Estimates, from a fitted model

For each compound: ML-estimated enthalpy of formation [eV per atom]; ML-estimated thermal conductivity [W/(m K)]; ML-estimated volume per atom [Å³ per atom]; ML-estimated isotropic shear modulus [GPa]; ML-estimated bulk modulus [GPa]
Na2PtBr4 (sodium platinum bromide), -1.2 0.81 29.1 7.8 15.1
Fe0.8836Sb0.0564O (Fm-3m, #225), -1.5 3.89 10.34 52 161
MnMg2, 0.03 18.6 18.88 31 53
TbSCl, -2.5 1.51 24.2 25 55
ReAl4 intermetallic, -0.29 9.2 15.67 77 132
FeCoB (iron cobalt boride), -0.27 24.1 8.98 120 234
K2RuBr6 (potassium ruthenium bromide), -1.2 0.63 30.5 6.2 15.5
Li2Y4Hf4O15 (lithium yttrium hafnium oxide), -3.7 2.46 12.64 76 146
Zn3Ag2H3F5, -1.4 1.59 12.00 18 41.8
Sc2SbCl3, -1.9 2.51 26.3 18 31.4
phosphorus pentasulfide, -0.24 3.58 25.2 8 10.4
La5P3 (I4/mcm), -1.3 6.8 27.6 34 69
LuGaO3 (lutetium gallium oxide), -3.1 9.9 11.96 80 187
Fe0.5Ni0.5S1.33 (iron nickel sulfide), -0.52 4.46 15.53 41 84
Sn2PtAl intermetallic, -0.53 33.1 20.5 41 106
Ni2TiV intermetallic, -0.26 16.1 12.78 53 171
Ag3CrSe2 (silver chromium selenide), -0.28 0.470 19.53 21 67
Ho0.6Dy0.4FeO3, -2.8 3.75 11.40 80 178
Tl(AgTe)2, -0.16 4.89 27.3 10 32.6
HfTa2, -0.05 18.7 19.73 44 147
CsGe2N3 (Cmc21, #36), -0.35 8.4 15.47 67 114
tellurium diiodide, -0.09 0.85 40.2 7.6 13.0
NiH8Br2O4, -1.0 1.80 11.12 12 24.7
AgIr2 intermetallic, 0.23 47.7 15.02 100 237